Estimated by a model fitted to DFT

{"formula": "P6_3/mmc PdTe(10-10) grown on P6_3/mmc C(0001)", "xc": "surrogate r²SCAN+rVV10", "work per unit area to separate the interface into two free surfaces [J m-2]": 0.3}
{"formula": "Fddd TiGe2(010) grown on P6_3/mcm Nb5N6(0001)", "xc": "surrogate r²SCAN+rVV10", "work per unit area to separate the interface into two free surfaces [J m-2]": 2.3}
{"formula": "I41/amd TiO2(112) on I41/a BaWO4(001)", "xc": "surrogate r²SCAN+rVV10", "work per unit area to separate the interface into two free surfaces [J m-2]": 1.1}
{"formula": "P6_3/mcm Hf5Si3(0001) grown on P6_3/mmc Tc(0001)", "xc": "surrogate r²SCAN+rVV10", "work per unit area to separate the interface into two free surfaces [J m-2]": 4.6}
{"formula": "Pm-3m ZrIr3(100) grown on I4/mcm Ta2B(001)", "xc": "surrogate r²SCAN+rVV10", "work per unit area to separate the interface into two free surfaces [J m-2]": 7}
{"formula": "Pm-3m MgAg(110) grown on P-3m1 Ta2C(10-10)", "xc": "surrogate r²SCAN+rVV10", "work per unit area to separate the interface into two free surfaces [J m-2]": 3}
{"formula": "R32 Ni3S2(10-11) grown on F-43m GaN(100)", "xc": "surrogate r²SCAN+rVV10", "remark": "this method failed a lab check: work of separation", "work per unit area to separate the interface into two free surfaces [J m-2]": 2.1}
{"formula": "Re(0001)/rutile-type OsO2(101)", "xc": "surrogate r²SCAN+rVV10", "remark": "this method has passed no lab check, and failed one on pairs that react", "reversible work per unit area to separate the interface into two free surfaces [J m-2]": 3.6}
{"formula": "P2_1/c Co2Al9(001) grown on Fm-3m AgBr(100)", "xc": "surrogate r²SCAN+rVV10", "remark": "this method failed a lab check: work of separation", "work per unit area to separate the interface into two free surfaces [J m-2]": 1.2}
{"formula": "I4/mcm Nb5Si3(100) on P4132 Nb3Al2C(100)", "xc": "surrogate r²SCAN+rVV10", "work per unit area to separate the interface into two free surfaces [J m-2]": 3.9}
{"formula": "Pm-3m ZrIr3(100) grown on P4_12_12 TeO2(100)", "xc": "surrogate r²SCAN+rVV10", "remark": "this method failed a lab check: work of separation", "work per unit area to separate the interface into two free surfaces [J m-2]": 3.1}
{"formula": "I4/mcm Mo5Ge3(110) grown on I4/mcm W2B(211)", "xc": "surrogate r²SCAN+rVV10", "work per unit area to separate the interface into two free surfaces [J m-2]": 4.7}
{"formula": "Fm-3m Co2FeSi(111) grown on P6_3/m Nb3Se4(11-20)", "xc": "surrogate r²SCAN+rVV10", "work per unit area to separate the interface into two free surfaces [J m-2]": 2}
{"formula": "CuZn(110)/Sr-terminated cubic perovskite-type SrVO3(001)", "xc": "surrogate r²SCAN+rVV10", "remark": "this method has passed no lab check, and failed one on pairs that react", "reversible work per unit area to separate the interface into two free surfaces [J m-2]": 1}
{"formula": "Ir(001) on TaN-ended TaN(0001) (ε-TaN structure)", "xc": "surrogate r²SCAN+rVV10", "remark": "this method has passed no lab check, and failed one on pairs that react", "reversible work per unit area to separate the interface into two free surfaces [J m-2]": 3.2}
{"formula": "I4/mmm MoSi2(110) on P-3m1 PdTe2(0001)", "xc": "surrogate r²SCAN+rVV10", "work per unit area to separate the interface into two free surfaces [J m-2]": 1.4}
{"formula": "Fm-3m ThN(100) grown on Cmcm ZrSi2(021)", "xc": "surrogate r²SCAN+rVV10", "work per unit area to separate the interface into two free surfaces [J m-2]": 2}
{"formula": "Cr(110)/andalusite-type Al2SiO5(101)", "xc": "surrogate r²SCAN+rVV10", "remark": "this method failed a lab check: a work of adhesion's change between two substrates", "reversible work per unit area to separate the interface into two free surfaces [J m-2]": 1.6}
{"formula": "P-6m2 WN(10-10) grown on R-3 In6WO12(11-20)", "xc": "surrogate r²SCAN+rVV10", "remark": "this method failed a lab check: work of separation", "work per unit area to separate the interface into two free surfaces [J m-2]": 1.2}
{"formula": "Fm-3m InTe(100) on P63mc MoN(10-10)", "xc": "surrogate r²SCAN+rVV10", "work per unit area to separate the interface into two free surfaces [J m-2]": 1.3}
{"formula": "Pm-3m Ba3SnO(110) grown on P6/mmm TaB2(10-11)", "xc": "surrogate r²SCAN+rVV10", "work per unit area to separate the interface into two free surfaces [J m-2]": 1.1}
{"formula": "Pm-3m TaIr3(111) on R-3m PtCoO2(01-12)", "xc": "surrogate r²SCAN+rVV10", "work per unit area to separate the interface into two free surfaces [J m-2]": 3}
{"formula": "Ta(110)/fluorite-type NiSi2(110)", "xc": "surrogate r²SCAN+rVV10", "remark": "this method has passed no lab check, and failed one on pairs that react", "reversible work per unit area to separate the interface into two free surfaces [J m-2]": 4.1}
{"formula": "Fm-3m KCl(100) on R-3m RbPrSe2(0001)", "xc": "surrogate r²SCAN+rVV10", "work per unit area to separate the interface into two free surfaces [J m-2]": 0.2}
{"formula": "F-43m InSb(110) grown on R-3m RbNdO2(10-14)", "xc": "surrogate r²SCAN+rVV10", "work per unit area to separate the interface into two free surfaces [J m-2]": 0.5}
{"formula": "Pm-3m TmMg(100) grown on P2_1/m HfSe3(001)", "xc": "surrogate r²SCAN+rVV10", "remark": "this method failed a lab check: work of separation", "work per unit area to separate the interface into two free surfaces [J m-2]": 2.8}
{"formula": "P63/mmc Cd(10-10) on I4/mmm Dy2O2Te(103)", "xc": "surrogate r²SCAN+rVV10", "remark": "this method failed a lab check: work of separation", "work per unit area to separate the interface into two free surfaces [J m-2]": 0.7}
{"formula": "Ce(001)/ζ-Fe2N-type Mo2C(111)", "xc": "surrogate r²SCAN+rVV10", "remark": "this method has passed no lab check, and failed one on pairs that react", "reversible work per unit area to separate the interface into two free surfaces [J m-2]": 3.7}
{"formula": "P4/mmm TiAl(110) grown on P-3m1 CaI2(0001)", "xc": "surrogate r²SCAN+rVV10", "remark": "this method failed a lab check: work of separation", "work per unit area to separate the interface into two free surfaces [J m-2]": 0.3}
{"formula": "Pm-3n Nb3Au(110) on P6/mmm YCu5(10-10)", "xc": "surrogate r²SCAN+rVV10", "work per unit area to separate the interface into two free surfaces [J m-2]": 3.5}
{"formula": "I4/mmm Pt2Si(100) grown on P4_2/mnm GeO2(110)", "xc": "surrogate r²SCAN+rVV10", "remark": "this method failed a lab check: work of separation", "work per unit area to separate the interface into two free surfaces [J m-2]": 1}
{"formula": "R-3 MnTiO3(01-12) on Pnma CaSnO3(100)", "xc": "surrogate r²SCAN+rVV10", "work per unit area to separate the interface into two free surfaces [J m-2]": 1.7}